Estimated by a model fitted to DFT

ML-r2SCAN+rVV10 gives NbO(100)/Pd₃S(001) a work of separation of 3.23 J/m^2.
ML-r2SCAN+rVV10 predicts that YCo₅(0001)/Zn(0001) has a work of separation of 3.41 J/m^2.
ML-r2SCAN+rVV10 predicts that Pnma SrY2O4(001) on Fm-3m RbBr(110) has a work of separation of 0.45 J/m^2.
ML-r2SCAN+rVV10 predicts that Fm-3m YB12(111) on P6/mmm HfB2(0001) has a work of separation of 8.73 J/m^2.
ML-r2SCAN+rVV10 gives FePt(001)/AgCuS(110) (remark: this method failed a lab check: work of separation) a work of separation of 2.39 J/m^2.
ML-r2SCAN+rVV10 gives MnPt(001)/CoPt(001) a work of separation of 4.61 J/m^2.
ML-r2SCAN+rVV10 gives PrB₆(111)/LiCoO₂(0001) (remark: this method failed a lab check: work of separation) a work of separation of 0.89 J/m^2.
ML-r2SCAN+rVV10 predicts that NbC(100)/RbI(100) (remark: this method failed a lab check: work of separation) has a work of separation of 0.35 J/m^2.
ML-r2SCAN+rVV10 gives Au(111)/NbAs₂(001) a work of separation of 2.39 J/m^2.
ML-r2SCAN+rVV10 predicts that Pnma ZrGe(001) on Fm-3m Rh2P(110) has a work of separation of 2.87 J/m^2.
ML-r2SCAN+rVV10 predicts that Co₂B(101)/Au(100) has a work of separation of 3.14 J/m^2.
ML-r2SCAN+rVV10 predicts that hexagonal NbN(10-10)/Hf₃Ge₂(100) has a work of separation of 2.56 J/m^2.
ML-r2SCAN+rVV10 gives P-3m1 PtSe2(0001) on Pa-3 SrN2O6(111) (remark: this method failed a lab check: work of separation) a work of separation of 0.21 J/m^2.
ML-r2SCAN+rVV10 predicts that P-3m1 SiTe2(10-10) on F-43m GaP(111)B (remark: this method failed a lab check: work of separation) has a work of separation of 0.97 J/m^2.
ML-r2SCAN+rVV10 predicts that Im-3m Ta(110) on P-3m1 CaCd2Sb2(01-11) (remark: this method failed a lab check: work of separation) has a work of separation of 2.21 J/m^2.
ML-r2SCAN+rVV10 predicts that ZrSi₂(001) with a La(001) overlayer (remark: this method has passed no lab check, and failed one on pairs that react) has a work of separation of 2.44 J/m^2.
ML-r2SCAN+rVV10 predicts that I4/m Nb5Se4(110) on P63/mmc Hf(0001) has a work of separation of 2.56 J/m^2.
ML-r2SCAN+rVV10 gives AlP(111)A/Sb₂Te₃(0001) a work of separation of 0.33 J/m^2.
ML-r2SCAN+rVV10 gives CdCl₂(0001)/Ag₃AsS₄(010) a work of separation of 0.23 J/m^2.
ML-r2SCAN+rVV10 predicts that Nb₅Se₄(110)/RbBr(100) (remark: this method failed a lab check: work of separation) has a work of separation of 0.34 J/m^2.
ML-r2SCAN+rVV10 predicts that NdS(100)/Cu₃Al(001) has a work of separation of 1.69 J/m^2.
ML-r2SCAN+rVV10 predicts that Fm-3m HoTe(100) on R-3c AlF3(01-12) (remark: this method failed a lab check: work of separation) has a work of separation of 0.71 J/m^2.
ML-r2SCAN+rVV10 predicts that Pm-3m TiRu(111) on I4/mmm Ba4As2O(110) (remark: this method failed a lab check: work of separation) has a work of separation of 1.44 J/m^2.
ML-r2SCAN+rVV10 gives V₃Sb(110)/ThRh₃(100) a work of separation of 6.13 J/m^2.
ML-r2SCAN+rVV10 gives R-3c Ni3C(10-14) on Fm-3m SnTe(100) (remark: this method failed a lab check: work of separation) a work of separation of 2.46 J/m^2.
ML-r2SCAN+rVV10 predicts that Pbam Ru5Si3(010) on P4/nmm LaSF(001) (remark: this method failed a lab check: work of separation) has a work of separation of 1.66 J/m^2.
ML-r2SCAN+rVV10 predicts that Fm-3m PrH2(111) on Cmcm TaB(010) has a work of separation of 3.07 J/m^2.
ML-r2SCAN+rVV10 predicts that Fm-3m Li2Te(111) on Fm-3m NaCl(110) has a work of separation of 0.4 J/m^2.
ML-r2SCAN+rVV10 predicts that CuSe₂(001)/Ti₃O(0001) has a work of separation of 4.18 J/m^2.
ML-r2SCAN+rVV10 predicts that MoP₂(010)/CaZn₂P₂(10-11) (remark: this method failed a lab check: work of separation) has a work of separation of 0.72 J/m^2.
ML-r2SCAN+rVV10 predicts that TmIn₃(111)/V₃Si(111) has a work of separation of 3.12 J/m^2.
ML-r2SCAN+rVV10 predicts that R-3c Al2O3(01-12) on C2/c LiTa3O8(010) has a work of separation of 2.25 J/m^2.